Neural-network predictions for materials that may not exist (not calculations).

When Fe<sub>6</sub>O<sub>20</sub>Sn<sub>3</sub>Zr<sub>4</sub> (space group P-1, triclinic) is calculated with ML-r2SCAN+U+rVV10, the magnetic moment is 0.001 μB per atom.